Machine-learning estimates, not calculations

HfZrO4 in Pc, K on Zr's site next to La on Hf's site, an ordered alloy | surrogate HSE06 (remark: shallow levels aren't counted) | transition level above valence band (+2/+1): 0.62 eV